Estimates for ideal, clean interfaces

formula  theory  remark  ideal work of separation (W_sep) [J/m^2]
film of PdSi (101) (Pnma) on InSe (0001) (P6₃/mmc)  ML-predicted r²SCAN+rVV10  this method failed a lab check: work of separation  0.58